Crystal, Symmetry, Method, Result
Zn2AlPSe2, Cmc21, ML-r2SCAN+rVV10, α_V/3 at 300 K 6.6 ppm/K
MnTe2, Pmn21, ML-r2SCAN+rVV10, α_V/3 at 300 K 14.1 ppm/K
C7H8N6O2S, P-1, "ML-r2SCAN, quasi-harmonic to first order", average linear CTE at 300 K (r2SCAN) 21.6 ppm/K
Ti2NiCu3, Fddd, "ML-r2SCAN, quasi-harmonic to first order", average linear CTE at 300 K (r2SCAN) 11.5 ppm/K